Surrogate-model predictions

estimated DFT-r2SCAN gives Mo_i migration in CaF2 (space group Fm-3m, no. 225) (fluorite-type, neutral) a migration barrier of 1.16 eV.
ML-DFT-HSE06 gives Cu on La's site next to N on O's site in hexagonal La2O3 (space group P-3m1) a pairing energy (positive means attraction) for Cu_La′′ + N_O′ → (Cu_La-N_O)′′′ of 0.05 eV.
ML-predicted DFT-HSE06 gives Cl in an interstitial position complexed with a substitutional Al dopant in Si-I a pairing energy (positive means attraction) for Al_Si′ + Cl_i^{•} → (Al_Si-Cl_i)^{×} of 1 eV.
ML-DFT-HSE06 predicts that Ni incorporated on the Si sublattice complexed with Ge incorporated on the C sublattice in 3C-SiC (remark: shallow levels aren't counted) has a (0/-) CTL above the VBM of 1.37 eV.
ML-predicted DFT-HSE06 predicts that Sn incorporated on the Al sublattice complexed with La incorporated on the Al sublattice in α-Al2O3 has a pairing energy (positive means attraction) for neutral defects of 0.18 eV.
ML-predicted DFT-HSE06 gives Cr in an interstitial position complexed with P incorporated on the O sublattice in o-HfO2 (space group Pca21, no. 29) a pairing energy (positive means attraction) for Fermi energy at mid-gap of 1.45 eV.
ML-estimated DFT-HSE06 gives Be on In's site next to Mg on In's site in bixbyite In2O3 (space group Ia-3) a pairing energy (positive means attraction) for Be_In^{•} + Mg_In^{×} → (Be_In-Mg_In)^{•} of 0.92 eV.
surrogate DFT-HSE06 predicts that O in an interstitial position complexed with Ga incorporated on the P sublattice in cubic InP (space group F-43m, no. 216) has a pairing energy (positive means attraction) for Ga_P^{••} + O_i^{×} → (Ga_P-O_i)^{••} of 0.58 eV.
ML-DFT-HSE06 gives Zr incorporated on the Si sublattice complexed with Y incorporated on the Si sublattice in α-quartz SiO2 (space group P3221, no. 154) a pairing energy (positive means attraction) for neutral defects of 0.42 eV.
estimated DFT-HSE06 gives O incorporated on the N sublattice complexed with Lu incorporated on the B sublattice in hexagonal BN (remark: shallow levels aren't counted) a (0/-) CTL above the VBM of 5.02 eV.
estimated DFT-HSE06 gives Y incorporated on the Zr sublattice complexed with S incorporated on the O sublattice in zircon (ZrSiO4) a pairing energy (positive means attraction) for Fermi energy at the valence band edge of 1.56 eV.
ML-predicted DFT-HSE06 gives Fe on Al's site next to interstitial vanadium (V, which isn't a vacancy) in wurtzite AlN (space group P63mc) a pairing energy (positive means attraction) for neutral defects of 2.52 eV.
surrogate DFT-HSE06 predicts that Ti incorporated on the In sublattice complexed with Ge incorporated on the Ga sublattice in CuAu-type InGaAs2 (compositionally ordered alloy) has a pairing energy (positive means attraction) for Fermi energy at mid-gap of -0.27 eV.
estimated DFT-HSE06 gives Ga on Hf's site next to interstitial O in HfZrO4 (space group Pc) (an ordered alloy) (remark: shallow levels aren't counted) a (+/-) CTL above the VBM of 1.3 eV.
ML-predicted DFT-HSE06 gives Lu incorporated on the Ga sublattice complexed with Li incorporated on the Ga sublattice in beta-Ga2O3 (space group C2/m, no. 12) (remark: shallow levels aren't counted) a (0/-) CTL above the VBM of 1.53 eV.
estimated DFT-HSE06 predicts that H in an interstitial position complexed with Zn incorporated on the Al sublattice in rhombohedral LaAlO3 (space group R-3c, no. 167) has a pairing energy (positive means attraction) for Fermi energy at mid-gap of 0.54 eV.